formula, symmetry, system, functional, remark, result
junction between In₀.₁₂₅Ga₀.₈₇₅As₀.₁₂₅P₀.₈₇₅ and Al₀.₇₅In₀.₂₅As on InP(001), -, -, ML-HSE06+SOC, this method failed a lab check, VBM of In₀.₁₂₅Ga₀.₈₇₅As₀.₁₂₅P₀.₈₇₅ relative to In₀.₂₅Al₀.₇₅As 0.28 eV
Cd₃PbS₂Se₂(112̄0) surface, "R3m, rhombohedral", from the bulk band edges, ML-HSE06, -, IP 5.71 eV
Be₂F₂₆Ir₃Na₁₀, "Pnma, orthorhombic", -, ML-HSE06, -, predicted band gap 1.94 eV
a-TaSrWAlOx (Ta:Sr:W:Al = 46:40:8:6), -, -, ML-r²SCAN+rVV10, a learned potential made the glass, mass density 6.31 g/cc
Fr2Te5, C2/m, -, ML-r²SCAN+rVV10, -, compression modulus 15.9 GPa
AlAs₃ClGa₂H, "C2/m, monoclinic", -, ML-HSE06, -, predicted band gap 1.76 eV
"a-Si-B-O-N (cation ratio Si:B = 68:32, N/(N+O) = 0.33)", -, -, ML-r2SCAN, a learned potential made the glass, static dielectric constant 4.72
Na2ZrO3, C2/c, at 300 K, ML-r2SCAN, -, k_L (no isotope scattering) 4.9 W/(m K)
Sb, "R3̄m, rhombohedral", dilute As dopant, ML-r²SCAN+rVV10, -, solution energy referenced to the solute's elemental chemical potential 0.11 eV
Al₄Sb₂Se₃, "Imm2, orthorhombic", -, ML-r2SCAN, -, compression modulus 37.7 GPa
SeZn, "Pnma, orthorhombic", "selenium vacancy hopping, ion charge: -2, path: the easiest", ML-r²SCAN+rVV10 on a learned potential's paths, -, migration energy ΔE_m 1.20 eV
Ac₅C₂N₄O₁₁Re₂, "P6₃, hexagonal", -, ML-r2SCAN, -, electronic contribution to the dielectric constant 4.48